Estimated by a model fitted to DFT

Task: estimate the ML-predicted r²SCAN+rVV10 result for P4/mmm CuAu(101) on Pm-3m HoHg(100).
Answer: W_sep 3 J m-2

Task: estimate the ML-predicted r²SCAN+rVV10 result for TaB2 (10-11) [P6/mmm] grown on PrCd (110) [Pm-3m].
Answer: W_sep 2.5 J m-2

Task: estimate the ML-predicted r²SCAN+rVV10 result for P6/mmm NbB2(0001) on R-3 ZnPdF6(01-12) (remark: this method failed a lab check: work of separation).
Answer: W_sep 5.7 J m-2

Q: What does ML-predicted r²SCAN+rVV10 give for Pm-3m YbHg(110) on P6/mmm MgB2(0001)?
A: The W_sep is 3.1 J m-2.

Q: What does ML-predicted r²SCAN+rVV10 give for Cmc21 Ag2GeS3(100) on P-3m1 Hf2N2S(0001)?
A: The W_sep is 0.5 J m-2.

Q: What does ML-predicted r²SCAN+rVV10 give for TaTe4 (100) [P4/mcc] grown on TaN (11-20) [P-62m]?
A: The W_sep is 0.4 J m-2.

Q: What does ML-predicted r²SCAN+rVV10 give for HoTl (110) [Pm-3m] grown on BN (110) [F-43m] (remark: this method failed a lab check: work of separation)?
A: The W_sep is 1.6 J m-2.

Task: estimate the ML-predicted r²SCAN+rVV10 result for Pd (111) [Fm-3m] grown on Bi2Te2Se (0001) [R-3m] (remark: this method failed a lab check: work of separation).
Answer: W_sep 1.6 J m-2

Task: estimate the ML-predicted r²SCAN+rVV10 result for W (110) [Im-3m] grown on HoHg (100) [Pm-3m].
Answer: W_sep 3.4 J m-2

Task: estimate the ML-predicted r²SCAN+rVV10 result for F-43m NiMnSb(110) on Fm-3m TiN(100).
Answer: W_sep 1.7 J m-2

Q: What does ML-predicted r²SCAN+rVV10 give for MgWO4 (110) [P2/c] grown on ZnTe (110) [F-43m]?
A: The W_sep is 0.2 J m-2.

Task: estimate the ML-predicted r²SCAN+rVV10 result for Mo2C (010) [Pbcn] grown on Cu3Au (111) [Pm-3m].
Answer: W_sep 3.6 J m-2

Task: estimate the ML-predicted r²SCAN+rVV10 result for NiGe (001) [Pnma] grown on FeSn (20-21) [P6/mmm].
Answer: W_sep 2.1 J m-2

Q: What does ML-predicted r²SCAN+rVV10 give for Zr2Si (001) [I4/mcm] grown on Nb2Se3 (10-1) [P2_1/m]?
A: The W_sep is 2.4 J m-2.

Task: estimate the ML-predicted r²SCAN+rVV10 result for Mg (10-10) [P6_3/mmc] grown on LaRu2 (110) [Fd-3m].
Answer: W_sep 2.4 J m-2

Task: estimate the ML-predicted r²SCAN+rVV10 result for VRh3 (111) [Pm-3m] grown on BeO (0001)A [P6_3mc] (remark: this method failed a lab check: work of separation).
Answer: W_sep 2.6 J m-2